Compound	Symmetry	Functional	Specific surface energy [J m⁻²]
(11-22) Nb5Pt3P surface	P63/mcm	ML-r2SCAN meta-GGA	2.18